Learned estimates of DFT results for known or invented materials (not first-principles results)

According to ML-r²SCAN, LaNb2Se6 [C2/m] has a hydrostatic bulk modulus of 33 GPa.
According to ML-r2SCAN+rVV10, C11H15BF2 [P-1] has an electron density of states mass of 5.2 m_e.
According to ML-r²SCAN, SrB4PbO12 [Cmcm] (300 K) has a four phonon percent of heat carrying phonons scattering of 21.7.
According to ML-r2SCAN+rVV10, the tetragonal PbTiO3(210)/cubic ZnS(110) interface has an interface dipole of -1.04 eV.
At the ML-r²SCAN level, K2BeF4 [I4/mmm] shows a strongest infrared line of 763 cm-1.
According to ML-r²SCAN, La3Pt3Al8 [C2/m] has a volume of 19.9 Å³ per atom.
According to ML-r²SCAN, Zr6TeP [Pm-3] has a permittivity at 633 nm (ε1) of -4.9.
According to ML-r²SCAN, SrIrB [P-6m2] has a wavelength (dip in reflectance) of 658 nm.
According to ML-HSE06 + SOC, the Al0.3125Ga0.6875As0.0625P0.9375–AlxGa1−xAs (x = 0.625) heterointerface, coherently strained to (001)-oriented GaAs has an estimated first layer's gap of 1.73 eV.
At the ML-r²SCAN level, VNi14Si [P4/mmm] shows a resistivity times mean free path along worst axis of 16.3 ×10⁻¹⁶ Ω m².
According to ML-HSE, TeS2O6 [P2_1/c] has an estimated least direct gap of 3.79 eV.
According to ML-r2SCAN+rVV10, the TiO2(110) [P4_2/mnm]/GdAlO3(001) interface has a shortest distance across of 1.83 Å.
At the ML-r2SCAN+U and HSE06 level, Cd2FeNbO6 [R3] shows an electronic polarisability of 16.4 Å³ per formula unit.
At the ML-HSE level, Cu2LaW2O8(AsO4) [I41/a] shows a refractive index of 1.98.
At the ML-r²SCAN level, Hf2AlB6 [P6/mmm] shows a vibrational free energy (600 K) of 7 meV/atom.
According to ML-r2SCAN+U, AlFe2As3O12 [Pnma] has a log moment slope with log volume of 0.00.
At the ML-r²SCAN level, Cs2Sc3UIO8 [C2] shows a hole density of states mass of 4.1 m_e.
According to ML-r²SCAN, ThTi8Al8IrRh8 [I4/mmm] has a longitudinal sound speed of 6.05 km/s.
At the ML-r2SCAN+U level, KCrAs2O7 [P2_1/c] shows a Debye temperature of 445 K.
According to ML-r²SCAN, YNbGe [P4/nmm] has a Poisson ratio of 0.284.
At the ML-r2SCAN+rVV10 level, the Al(100)/ZnCl2(110) interface shows an interface dipole of -0.88 eV.
According to ML-r2SCAN+rVV10, Mg2In2S5 [R3m] has an electron mass (in the ab plane) of 0.205 m_e.
At the ML-r2SCAN+rVV10 level, C13H9Li2O3ReS [P-1] shows a volume of 11.1 Å³ per atom.
According to ML-r2SCAN + SOC, Rb2SnCl4F2 [C2/m] has a conduction spin splitting coefficient α of 0.0000 eV Å.